Estimates, from a fitted model

Columns: ML-estimated enthalpy of formation [eV/atom]; ML-estimated atomic volume [Å³]; ML-estimated linear thermal expansivity [ppm/K]; ML-estimated Debye temperature θ_D [kelvins]
O3 Ti1 is -2.49 10.99 13 530
In7Cd3 is -0.03 24.7 28 140
Ca3O4 is -2.89 13.71 13 550
Ia-3 Cd3N2 is 0.26 15.51 14 280
Ru1.75Pt1.25 is 0.00 14.19 7.7 400
F6NiOs is -1.93 12.51 18 280
CsIF2 is -1.98 26.2 41 140
Ca2 Ce1 O4 is -3.50 14.56 10 470
Ag15 Ge4 is 0.03 16.96 22 210
Cl6 K1 Rb2 Y1 is -2.45 32.9 31 190
GdCo0.8Zn0.2O2.968 is -2.62 11.08 9 430
P4/mmm W1.67Co0.33 is 0.06 14.97 6.4 360
Cd1 O3 Pt1 is -0.97 11.66 7.8 340
AlGeMo is -0.31 15.12 10 450
Hf1 Nb8 Ta1 is -0.05 18.50 7.9 240
Al5 Ge3 is -0.07 18.86 15 360
As2 Sr2 Zn1 is -1.05 27.1 15 270
Ag1 Cl6 K2 La1 is -2.14 29.0 27 180
In1 Nd1 Te3 is -1.06 32.3 14 180
NaYCrOF5 is -3.44 12.89 17 410
Br1 O1 Tb1 is -3.27 20.0 17 240
Fm-3m Ga4.7Sm1.5ReO32.3 is -1.12 15.46 17 300
P4Re2O13 is -2.09 13.68 9 340
BaZn5Ge3 is -0.26 20.0 18 300